Machine-learning estimates, not calculations

At the surrogate HSE06 level, a complex of a Sc_Hf substitution and tantalum in place of one hafnium atom in monoclinic HfO2 shows a binding energy associated with Sc_Hf(-1) + Ta_Hf(-1) → Sc_Hf–Ta_Hf(-2) of -0.15 eV.
At the ML-predicted HSE06 level, the Sr_Zr-O_i complex in monoclinic ZrO2 shows a pair binding energy for a Fermi level at the host's own trapped hole's level of 0.2 eV.
According to ML-estimated HSE06, the Si-on-As substitution next to one Fe atom in an interstitial position in zinc-blende GaAs in F-43m has a binding energy of the neutral pair of 1.29 eV.
At the ML-predicted HSE06 level, chlorine replacing a carbon atom next to chlorine replacing a carbon atom in 4H-SiC shows a binding energy (positive if they attract) (Fermi level at mid-gap) of -0.99 eV.